Approximate values from a learned model.

When the Ru host with N solute at T = 850 K is calculated with ML-r²SCAN, the segregation free energy at grain boundaries (ΔF_seg) is -1.1 eV.
When Os in Au at 400 K is calculated with ML-r²SCAN, the segregation free energy at grain boundaries (ΔF_seg) is -0.1 eV.
When the Rh host with Al solute at T = 800 K is calculated with ML-r²SCAN, the segregation free energy at grain boundaries (ΔF_seg) is -0.2 eV.
When Mo in Ni at 450 K is calculated with ML-r²SCAN, the segregation free energy at grain boundaries (ΔF_seg) is -0.3 eV.
We ran ML-r²SCAN on Ga in Cu at 750 K and found that its segregation free energy at grain boundaries (ΔF_seg) is -0.2 eV.
When P in Pd at 450 K is calculated with ML-r²SCAN, the segregation free energy at grain boundaries (ΔF_seg) is -1.3 eV.
We ran ML-r²SCAN on the Al host with Ir solute at T = 400 K and found that its segregation free energy at grain boundaries (ΔF_seg) is -0.6 eV.
We ran ML-r²SCAN on Mg in Al at 550 K and found that its segregation free energy at grain boundaries (ΔF_seg) is -0.3 eV.
When the Cu host with As solute at T = 900 K is calculated with ML-r²SCAN, the segregation free energy at grain boundaries (ΔF_seg) is -0.6 eV.
When the Ni host with O solute at T = 500 K is calculated with ML-r²SCAN, the segregation free energy at grain boundaries (ΔF_seg) is -1.3 eV.
When the Ni host with Se solute at T = 450 K is calculated with ML-r²SCAN, the segregation free energy at grain boundaries (ΔF_seg) is -0.9 eV.
When the Pt host with W solute at T = 600 K is calculated with ML-r²SCAN, the segregation free energy at grain boundaries (ΔF_seg) is 0.0 eV.
We ran ML-r²SCAN on Tl in Pt at 600 K and found that its segregation free energy at grain boundaries (ΔF_seg) is -0.4 eV.
When C solute in hcp Co at 850 K is calculated with ML-r²SCAN, the segregation free energy at grain boundaries (ΔF_seg) is -0.5 eV.
We ran ML-r²SCAN on the Mo host with Co solute at T = 800 K and found that its segregation free energy at grain boundaries (ΔF_seg) is -1.0 eV.
We ran ML-r²SCAN on the Ti host with P solute at T = 500 K and found that its segregation free energy at grain boundaries (ΔF_seg) is -0.7 eV.
We ran ML-r²SCAN on Ba in Pd at 400 K and found that its segregation free energy at grain boundaries (ΔF_seg) is -1.5 eV.
We ran ML-r²SCAN on P in Mo at 450 K and found that its segregation free energy at grain boundaries (ΔF_seg) is -1.8 eV.
We ran ML-r²SCAN on the Ta host with V solute at T = 400 K and found that its segregation free energy at grain boundaries (ΔF_seg) is -0.3 eV.
We ran ML-r²SCAN on the Ni host with Au solute at T = 450 K and found that its segregation free energy at grain boundaries (ΔF_seg) is -0.6 eV.
When the Pt host with Ti solute at T = 650 K is calculated with ML-r²SCAN, the segregation free energy at grain boundaries (ΔF_seg) is 0.0 eV.
We ran ML-r²SCAN on the Cu host with Tl solute at T = 850 K and found that its segregation free energy at grain boundaries (ΔF_seg) is -0.7 eV.
When the Cu host with Cd solute at T = 450 K is calculated with ML-r²SCAN, the segregation free energy at grain boundaries (ΔF_seg) is -0.5 eV.
When Os in Pt at 550 K is calculated with ML-r²SCAN, the segregation free energy at grain boundaries (ΔF_seg) is 0.0 eV.
When the Ni host with Mn solute at T = 900 K is calculated with ML-r²SCAN, the segregation free energy at grain boundaries (ΔF_seg) is -0.2 eV.
We ran ML-r²SCAN on Sb in Ni at 600 K and found that its segregation free energy at grain boundaries (ΔF_seg) is -0.7 eV.
We ran ML-r²SCAN on the Ta host with F solute at T = 600 K and found that its segregation free energy at grain boundaries (ΔF_seg) is -1.4 eV.
When the Pt host with Ca solute at T = 800 K is calculated with ML-r²SCAN, the segregation free energy at grain boundaries (ΔF_seg) is -0.8 eV.
When the Ru host with Sr solute at T = 750 K is calculated with ML-r²SCAN, the segregation free energy at grain boundaries (ΔF_seg) is -1.7 eV.
We ran ML-r²SCAN on the Ru host with C solute at T = 700 K and found that its segregation free energy at grain boundaries (ΔF_seg) is -1.1 eV.
We ran ML-r²SCAN on the Cu host with Sr solute at T = 750 K and found that its segregation free energy at grain boundaries (ΔF_seg) is -1.9 eV.
When the Ir host with Mo solute at T = 900 K is calculated with ML-r²SCAN, the segregation free energy at grain boundaries (ΔF_seg) is -0.1 eV.